formula & space group & system & functional & remark & result \\
\hline
NaAgCl2 & R-3m & Tm on Ag's site & an ML model of the study of a defect (r2SCAN, against HSE06's band edges, with one trapped carrier's self-interaction removed) & further charges may be stable & ΔE$_{f}$ of the defect at midgap under optimal growth conditions for its formation 2.0 eV \\
magnesium arsenide (MgAs$_{4}$) & P4$_{1}$2$_{1}$2 & manganese dopant on an arsenic site ($\mathrm{Mn_{As}}$) & ML-HSE06 & further charges may be stable & (0/-1) charge transition level above the VBM 0.6 eV \\
β-Ga$_{2}$O$_{3}$(001) with a Cu$_{2}$Sb overlayer & - & - & ML-r2SCAN & - & interfacial energy σ 1.4 J/m2 \\
nickel boride (Ni$_{3}$B) & Cmcm & (130)-oriented surface & ML-r2SCAN & - & E$_{surf}$ 2.4 J/m2 \\
scandium palladium silicide (ScPd$_{2}$Si$_{2}$) & I4/mmm & (103)-oriented surface & ML-r2SCAN & - & E$_{surf}$ 1.3 J/m2 \\
Sr$_{2}$ZnN$_{2}$(001)/InSb(111)A & - & - & ML-r2SCAN+rVV10 & this method failed a lab check & work of separation 0.9 J/m2 \\
Na4Li6Sn5Hg5Te20 & R-3 & - & ML-r2SCAN & - & modulus of rigidity (G) 10 GPa \\
tantalum nickel boride (Ta$_{3}$Ni$_{20}$B$_{6}$) & Fm-3m & - & ML-r2SCAN & - & plasma energy 2.4 eV \\